Surrogate-model predictions

formula & symmetry & case & theory & remark & result \\
\hline
zinc-blende ZnTe & - & K on the Zn sublattice paired with a single N interstitial at nearest-neighbour distance & surrogate HSE06 & shallow levels aren't counted & -1/-2 thermodynamic level (from VBM) 1.04 eV \\
In0.5Ga0.5As, with In and Ga in alternate (001) planes (the real alloy is mostly random) & - & one Sb atom in place of a host Ga atom with C substituting for Ga as its nearest neighbour & ML-HSE06 & shallow levels aren't counted & +3/+2 level relative to the VBM 0.36 eV \\
low quartz (SiO2) & - & V_Si-F_i pair & surrogate HSE06 & shallow levels aren't counted & ε(0/-1) − E_V 2.59 eV \\
polar orthorhombic HfO2 & - & Li atom occupying a Hf site next to a missing O atom & estimated HSE06 & shallow levels aren't counted & -3/-5 level, VBM-referenced 5.81 eV \\
zinc-blende GaAs & - & Nb_Ga-Sn_Ga pair & ML-estimated HSE06 & shallow levels aren't counted & energy of the +3/+2 transition above the valence band top 0.11 eV \\
Si2N2O & Cmc21 & W substituting for Si beside Sn in place of one Si atom & surrogate HSE06 & shallow levels aren't counted & 0/-2 thermodynamic level (from VBM) 4.86 eV \\
β-Ga2O3 & - & substitutional N on the O site directly beside substitutional Sn on the Ga site & ML-estimated HSE06 & shallow levels aren't counted & +2/+1 level, VBM-referenced 1.1 eV \\
rutile SnO2 & - & Nb replacing a Sn atom paired with substitutional Ti on the Sn sublattice & surrogate HSE06 & shallow levels aren't counted & ε(+2/+1) referenced to the valence band edge 0.09 eV \\
monoclinic ZrO2 & P21/c & Al on Zr's site next to interstitial N & ML-estimated HSE06 & shallow levels aren't counted & location of ε(0/-2) above the valence band edge 3.02 eV \\
wurtzite AlN & - & Mg-on-Al substitution next to Ni at an interstitial site & ML-predicted HSE06 & shallow levels aren't counted & ε(0/-1) − E_V 3.27 eV \\
wurtzite BeO & - & N_O substitutional defect directly beside the Cu_i defect & estimated HSE06 & shallow levels aren't counted & ε(+2/+1) above the valence band maximum 1.18 eV \\
2H-MoS2 & P63/mmc & Ga on Mo's site next to Nb on Mo's site & ML-estimated HSE06 & shallow levels aren't counted & transition level above valence band (-1/-2) 0.65 eV \\
bixbyite Y2O3 & - & B_Y-F_O pair & ML-predicted HSE06 & shallow levels aren't counted & +3/+2 charge-state transition energy above the VBM 0.32 eV \\
diamond & - & substitutional Te on the C site as a nearest neighbour of a single Al atom replacing C & ML-HSE06 & shallow levels aren't counted & 0/-1 ionization level above the VBM 4.37 eV \\
α-Al2O3 & R-3c & extra, interstitial hydrogen atom beside a Cl_i interstitial & ML-estimated HSE06 & shallow levels aren't counted & position of the +1/0 level above the VBM 3.48 eV \\
wurtzite ZnO & - & complex of one Y atom in place of a host Zn atom and one H atom in an interstitial position at nearest-neighbour separation & ML-HSE06 & shallow levels aren't counted & +2/0 thermodynamic level (from VBM) 2.45 eV \\
HfZrO4 & Pc & In_Hf-N_i pair, an ordered alloy & ML-estimated HSE06 & shallow levels aren't counted & ε(0/-2) referenced to the valence band edge 2.8 eV \\
zinc-blende BAs & - & Li_B-N_As complex & ML-HSE06 & shallow levels aren't counted & E(-1/-2) − E_VBM 0.93 eV \\
β-Si3N4 & - & substitutional Br on the N site adjacent to one Ga atom in place of a host Si atom & ML-HSE06 & shallow levels aren't counted & ε(-1/-3) above the valence band maximum 5.77 eV \\
rock-salt MgO & - & interstitial nickel beside a K_Mg substitution & ML-estimated HSE06 & shallow levels aren't counted & transition level for +2/+1 relative to the VBM 0.75 eV \\
zircon-type ZrSiO4 & - & complex of Ca substituting for Zr and the Mg-on-Zr substitution at nearest-neighbour separation & ML-HSE06 & shallow levels aren't counted & ε(+1/0) above the valence band maximum 0.33 eV \\
4H-SiC & P63mc & Ag occupying one C site paired with one As atom in place of a host Si atom at nearest-neighbour distance & surrogate HSE06 & shallow levels aren't counted & thermodynamic +1/0 level above the valence band 0.92 eV \\
tetragonal SrTiO3 & - & extra, interstitial H atom beside a Re atom occupying a Ti site & ML-estimated HSE06 & shallow levels aren't counted & +2/+1 thermodynamic level (from VBM) 2.87 eV \\
bixbyite In2O3 & - & Hf replacing an In atom paired with a Cr interstitial & surrogate HSE06 & shallow levels aren't counted & transition level above valence band (+2/+1) 2.08 eV \\
zinc-blende GaSb & - & Zn-on-Ga substitution paired with the Cr interstitial at nearest-neighbour distance & ML-estimated HSE06 & shallow levels aren't counted & thermodynamic +1/0 level above the valence band 0.26 eV \\
rutile TiO2 & - & nearest-neighbor pair of Sc on the Ti site and Mg in place of one Ti atom & ML-estimated HSE06 & shallow levels aren't counted & ε(+1/0) − E_V 0.33 eV \\
hexagonal La2O3 & - & complex of In in place of one La atom and K replacing a La atom & ML-estimated HSE06 & shallow levels aren't counted & +1/0 level, VBM-referenced 0.39 eV \\
zinc-blende InP & - & Ga on P's site next to O on P's site & ML-HSE06 & shallow levels aren't counted & E(+1/0) − E_VBM 0.58 eV \\
rhombohedral LaAlO3 & - & Li replacing a La atom next to a Be atom at an interstitial site & ML-predicted HSE06 & shallow levels aren't counted & transition level above valence band (+2/+1) 0.29 eV \\
sphalerite-type CdTe & - & La_Cd-Nb_Cd pair & ML-predicted HSE06 & shallow levels aren't counted & transition level for +2/+1 relative to the VBM 1.13 eV \\
cubic ZnS & - & Ti_Zn substitution beside calcium substituting for zinc & ML-predicted HSE06 & shallow levels aren't counted & thermodynamic +1/0 level above the valence band 2.13 eV \\
silicon & - & interstitial Cr adjacent to Se at a site normally held by Si & ML-predicted HSE06 & shallow levels aren't counted & location of ε(+1/0) above the valence band edge 1.03 eV \\